P6/mmm AlB$_2$ (0001) contact to P-4m2 InGaAs$_2$ (100) [zincblende (110)] by ML-r2SCAN+rVV10 with HSE06 band edges (remark: this method failed a lab check) -> n-type Schottky barrier height -0.1 eV
Cmcm CaAg (010) contact to Imma Zn$_2$SnO$_4$ (100) [spinel (110)] by ML-r2SCAN+rVV10 with HSE06 band edges (remark: this method failed a lab check) -> n-type Schottky barrier height -0.1 eV
P6/mmm YbSi$_2$ (10-11) contact to Fd-3m Ge (110), fit 2 by ML-r2SCAN+rVV10 with HSE06 band edges (remark: this method failed a lab check) -> n-type Schottky barrier height 0.7 eV
P-3m1 Ag2F(10-10) on Fm-3m RbCl(100) by ML-r2SCAN+rVV10 with HSE06 band edges (remark: this method failed a lab check) -> n-type Schottky barrier height 3.0 eV
P-6m2 WN (10-12) contact to Fm-3m GeTe (100) by ML-r2SCAN+rVV10 with HSE06 band edges (remark: this method failed a lab check) -> n-type Schottky barrier height 0.3 eV
P6$_3$/mmc Ti$_3$Al (10-10) contact to R-3m GaGeTe (0001) by ML-r2SCAN+rVV10 with HSE06 band edges (remark: this method failed a lab check) -> n-type Schottky barrier height 0.6 eV
R-3m PdCoO$_2$ (01-12) contact to F-43m Li$_2$AgSb (110) by ML-r2SCAN+rVV10 with HSE06 band edges (remark: this method failed a lab check) -> n-type Schottky barrier height 1.0 eV
I4/mcm Ta$_2$Ni (110) contact to R-3m KNdTe$_2$ (0001) by ML-r2SCAN+rVV10 with HSE06 band edges (remark: this method failed a lab check; 4f levels left out) -> n-type Schottky barrier height 0.4 eV
P63/mmc Dy(0001) on P63/mmc MoS2(0001) by ML-r2SCAN+rVV10 with HSE06 band edges (remark: this method failed a lab check; 4f levels left out) -> n-type Schottky barrier height 0.5 eV
I4$_1$/amd Sn (100) contact to Fd-3m C (110) by ML-r2SCAN+rVV10 with HSE06 band edges (remark: this method failed a lab check) -> n-type Schottky barrier height 4.2 eV
Pm-3m RuAl(110) on Pna21 ZnCl2(010) by ML-r2SCAN+rVV10 with HSE06 band edges (remark: this method failed a lab check) -> n-type Schottky barrier height 1.9 eV
Cmcm FeAl6(111) on Pm-3m LaAlO3(100) by ML-r2SCAN+rVV10 with HSE06 band edges (remark: this method failed a lab check) -> n-type Schottky barrier height 0.7 eV